Estimates for ideal, clean interfaces

{"compound": "V(110) deposited on molybdenum disilicide-structured MoSi2(001)", "method": "ML-r2SCAN+rVV10", "remark": "this method has passed no lab check, and failed one on pairs that react", "work of separation [J/m²]": 4.83}
{"compound": "Zr3Al3C5(0001) on a monoclinic MoO2(010) substrate", "method": "ML-r2SCAN+rVV10", "work of separation [J/m²]": 3.14}